ML-r²SCAN predicts that Sb$_{2}$Mo$_{3}$O$_{12}$ (Pbcn) has a conduction-band Fröhlich electron–phonon coupling constant of 6.
ML-GW (G0W0 from r2SCAN) gives Sb$_{2}$S$_{2}$Se (R3m) an estimated SOC-corrected minimum direct gap of 0.8 eV.